* Cr2Te3 (C2/m): ML-r2SCAN+rVV10 bulk modulus 47.6 GPa
* NiHg3Pb (R-3m): ML-DFT (r2SCAN) bulk modulus 54 GPa